A fitted model's guesses for materials that may not exist:

SeTeTl (Pmn2_1) / ML-r2SCAN / figure of merit ρ0λ 40.0 ×10⁻¹⁶ Ω m²
CNbSnV (P-3m1) / ML-r2SCAN / smallest intraband plasma frequency 2.59 eV
Cu2O4Se2Te2Y (C2/m) / ML-r2SCAN / highest plasma frequency ωp in any direction 3.02 eV
Bi4O12Pb3 (I-43d) / ML-r²SCAN shifted to the HSE06 gap+SOC / estimated offset of the absorption onset above the band gap 0.082 eV